Machine-learning estimates, not calculations

We ran ML-r²SCAN+rVV10 on Pm-3n V3Sn(100) on an I4/mcm pentaniobium trisilicide (100) substrate and found that its separation work is 4.25 J/m2.
We ran ML-r²SCAN+rVV10 on Pm-3m ScAl3(110) on Pnma Nd2S3(101) (remark: this method failed a lab check: work of separation) and found that its separation work is 1.21 J/m2.
When P6_3/m Nb3S4(10-10) on a Pm-3n V3Sb(110) substrate is calculated with ML-r²SCAN+rVV10, the separation work is 3.42 J/m2.
When Fm-3m palladium(110) on a P-3m1 calcium iodide (0001) substrate is calculated with ML-r²SCAN+rVV10 (remark: this method failed a lab check: work of separation), the separation work is 0.73 J/m2.
We ran ML-r²SCAN+rVV10 on Fm-3m barium fluoride (110) on a Pnma molybdenum trioxide (100) substrate and found that its separation work is 0.18 J/m2.
We ran ML-r²SCAN+rVV10 on Pm-3m TaIr3(110) on P4/mmm MnPt(110) and found that its separation work is 4.66 J/m2.
When Fm-3m aluminum(110) on a P6/mmm YGa2(0001) substrate is calculated with ML-r²SCAN+rVV10, the separation work is 2.16 J/m2.
We ran ML-r²SCAN+rVV10 on Fm-3m potassium selenide (110) on a Fm-3m xenon(110) substrate and found that its separation work is 0.13 J/m2.
When Pm-3n Mo3Si(110) on I-43m Li3NbO4(110) is calculated with ML-r²SCAN+rVV10 (remark: this method failed a lab check: work of separation), the separation work is 1.63 J/m2.
We ran ML-r²SCAN+rVV10 on P2_13 cobalt monosilicide (100) on an I-4 Cu2ZnGeTe4(001) substrate (remark: this method failed a lab check: work of separation) and found that its separation work is 1.8 J/m2.
We ran ML-r²SCAN+rVV10 on the TaN-terminated ε-Fe2N-structured ditantalum nitride (10−11)–titanium nitride (001) interface (remark: this method has passed no lab check, and failed one on pairs that react) and found that its ideal work of separation (W_sep) is 1.82 J/m2.
When Co(0001) on SiC(110) (zinc blende structure) is calculated with ML-r²SCAN+rVV10 (remark: this method failed its lab check), the ideal work of separation (W_sep) is 3.52 J/m2.
We ran ML-r²SCAN+rVV10 on P6_3/mmc lanthanum(0001) on a Cmcm hafnium disilicide (001) substrate and found that its separation work is 2.73 J/m2.
We ran ML-r²SCAN+rVV10 on Pm-3m Ti3AlN(110) on a Pa-3 platinum diarsenide (100) substrate (remark: this method failed a lab check: work of separation) and found that its separation work is 3.46 J/m2.
We ran ML-r²SCAN+rVV10 on Pm-3m NdCd(100) on a P4/nmm strontium hydride chloride (001) substrate (remark: this method failed a lab check: work of separation) and found that its separation work is 0.44 J/m2.
We ran ML-r²SCAN+rVV10 on P-62m SrP(10-10) on a F-43m titanium nickel tin (110) substrate and found that its separation work is 2.14 J/m2.
We ran ML-r²SCAN+rVV10 on P-62m palladium silicide (10-10) on a P2/c scandium niobate (11-1) substrate (remark: this method failed a lab check: work of separation) and found that its separation work is 1.39 J/m2.
When I41/amd MoB(001) on Pnma FeB(001) is calculated with ML-r²SCAN+rVV10, the separation work is 3.9 J/m2.
When F-43m NiMnSb(110) on Fm-3m CaTe(100) is calculated with ML-r²SCAN+rVV10 (remark: this method failed a lab check: work of separation), the separation work is 0.69 J/m2.
We ran ML-r²SCAN+rVV10 on Pnma MoGe2(101) on F-43m BeS(110) (remark: this method failed a lab check: work of separation) and found that its separation work is 0.75 J/m2.
We ran ML-r²SCAN+rVV10 on Fm-3m actinium(111) on a P4/nmm Ba2OTe(001) substrate (remark: this method failed a lab check: work of separation) and found that its separation work is 0.54 J/m2.
When I4/mmm TiGa3(001) on a Fm-3m cobalt(111) substrate is calculated with ML-r²SCAN+rVV10, the separation work is 3.97 J/m2.
We ran ML-r²SCAN+rVV10 on Cmcm YGe3(001) on a P-3m1 discandium carbide (0001) substrate and found that its separation work is 2.63 J/m2.
When Fd-3m LaRu2(111) on a P6/mmm ThNi2(0001) substrate is calculated with ML-r²SCAN+rVV10, the separation work is 3.22 J/m2.